ML estimates (not first-principles results).

LiScO2 (lithium scandate) (P21/c), (10-1) facet | ML-DFT (r2SCAN) | ionization energy 5.52 eV
GaN with an a-Si0.8Al0.2O1.38N0.35 overlayer | ML-r²SCAN with hybrid band edges (remark: a learned potential made the glass; this method failed a lab check) | conduction-band offset ΔE_c (insulator minus the semiconductor) 3.53 eV
amorphous As92Y8 oxide | ML-DFT (r2SCAN) (remark: a learned potential made the glass) | formation energy -1.92 eV per atom
ordered Hf0.5Ti1.5P (P-62m) | ML-DFT (r2SCAN) | formation enthalpy -1.14 eV per atom
Ga2InCr12B12 (C2/c) | ML-DFT (r2SCAN) | formation enthalpy -0.30 eV per atom
ordered CaIn0.5Ga0.5 (P4/mmm) | ML-DFT (r2SCAN) | Drude plasma frequency 6.12 eV
glassy Te-Ge-Si (17 at.% Ge and 15 at.% Si, balance Te) | ML-r²SCAN+D3 (remark: a learned potential made the glass) | formation energy 0.05 eV per atom
Si (111)/Co2Si interface, with Mo segregation | ML-r²SCAN with HSE06 band edges (remark: this method failed a lab check) | n-type SBH 0.50 eV
Ba2TiO6Te (R3), (21-31) facet, from the bulk band edges | ML-DFT (r2SCAN) | ionization energy 4.37 eV
SrSe (strontium selenide) (I4cm) | ML-r²SCAN+rVV10 | average linear thermal expansion coefficient at 300 K 14.2 ×10⁻⁶ K⁻¹
amorphous SiO2/HfO2 with an oxide layer of 50% Be and 50% Ho, at 10.9×10¹⁴ cations/cm² | ML-DFT (r2SCAN) (remark: a learned potential made the glass; this method failed a lab check; the HfO2 is largely crystalline) | V_t shift -0.183 V
GaAs/In0.3125Ga0.6875As0.9375P0.0625, (001) orientation, at the in-plane lattice constant of Al0.375Ga0.625As | ML-HSE06 with spin–orbit coupling (remark: this method failed a lab check) | VBO (first layer relative to the second layer) -0.10 eV
bilayer WAg2Se4 | ML-r²SCAN+rVV10 (remark: this method failed a lab check) | interfacial work of separation 0.280 J m-2
Sn3Na9SbO10 (P63/mmc) | ML-DFT (r2SCAN) | optical permittivity ε_opt 3.57
glassy Se-Sb-Ga-As (29 at.% Sb, 11 at.% Ga and 7 at.% As, balance Se) | ML-hybrid DFT (HSE06) (remark: a learned potential made the glass) | estimated E_g (without band tails) 1.87 eV
Nd2O2Te (I4/mmm), at 300 K | ML-DFT (r2SCAN) | k_L (no isotope scattering) 7.3 W m⁻¹ K⁻¹
crystalline Mo3HfC4 electrode on a-ZrO2, with 4.5 O/nm² at the interface | ML-DFT (r2SCAN) (remark: a learned potential made the glass; this method failed a lab check) | effective work function 4.01 eV
Cu3Ga3ScLa2 (P-6m2) | ML-DFT (r2SCAN) | Drude plasma frequency 3.08 eV
schafarzikite-type MgSb2O4, F replacing O | ML-hybrid DFT (HSE06) (remark: further charges may be stable) | trap level E_t − E_v (0/-1) 3.36 eV
AlYH4S2BrCl5 (P1) | ML-r²SCAN+rVV10 | bulk modulus 10.1 GPa
Ca2CuHg3O6 (P63/mcm) | ML-r²SCANh | optical permittivity ε_opt 4.22
Ac5O6 (C2/m) | ML-r²SCAN+rVV10 | Drude plasma frequency 2.90 eV
HfGeO4 (112) (scheelite type) covered by Cu (001) | ML-r²SCAN+rVV10 with HSE06 band edges | n-type SBH 2.85 eV
In0.25Ga0.75As/Zn0.1875Mg0.8125S on GaP(001) | ML-HSE06 with spin–orbit coupling (remark: this method failed a lab check) | VBO (first layer relative to the second layer) 2.52 eV